Machine-learning estimates, not calculations

| Compound | Functional | Work of separation [J/m²] |
|---|---|---|
| hexagonal C(0001) on L12 HfIr₃(111) | surrogate r²SCAN+rVV10 | 0.73 |
| orthorhombic Sb₂S₃(100) on monoclinic As₂Te₃(001) | surrogate r²SCAN+rVV10 | 0.26 |